Estimates for ideal, clean interfaces

ML-estimated r2SCAN+rVV10 run on tetragonal MoO2(100) on top of hexagonal MnTe(0001) (remark: this method failed a lab check: work of separation) finished: work of separation = 0.52 J/m²
ML-estimated r2SCAN+rVV10 run on orthorhombic PdGe(101) on top of monoclinic Ir4Si5(001) finished: work of separation = 2.59 J/m²
ML-estimated r2SCAN+rVV10 run on Chevrel-phase Mo3Te4(10-11) on top of α-V3S(101) finished: work of separation = 2.1 J/m²
ML-estimated r2SCAN+rVV10 run on Fm-3m NdS(100) on P213 CoSi(100) finished: work of separation = 2.01 J/m²
ML-estimated r2SCAN+rVV10 run on trigonal Sc2C(01-11) on top of orthorhombic Ru2Si(001) finished: work of separation = 3.49 J/m²
ML-estimated r2SCAN+rVV10 run on orthorhombic PbBr2(001) on top of rhombohedral SmSI(0001) finished: work of separation = 0.26 J/m²
ML-estimated r2SCAN+rVV10 run on orthorhombic HfSi2(021) on top of rhombohedral PdCoO2(01-12) finished: work of separation = 2.42 J/m²
ML-estimated r2SCAN+rVV10 run on P63/mmc Cr2AlC(10-10) on P4/nmm BaHfN2(001) (remark: this method failed a lab check: work of separation) finished: work of separation = 1.1 J/m²
ML-estimated r2SCAN+rVV10 run on rhombohedral RbLaO2(10-14) on top of orthorhombic RbO(011) finished: work of separation = 0.28 J/m²
ML-estimated r2SCAN+rVV10 run on cubic Ba3SnO(110) on top of monoclinic ZrTe3(10-1) finished: work of separation = 1.12 J/m²
ML-estimated r2SCAN+rVV10 run on cubic YbHg(111) on top of rhombohedral CrGeTe3(0001) (remark: this method failed a lab check: work of separation) finished: work of separation = 1.05 J/m²
ML-estimated r2SCAN+rVV10 run on hexagonal Ru(10-11) on top of cubic V3Sb(110) finished: work of separation = 6.1 J/m²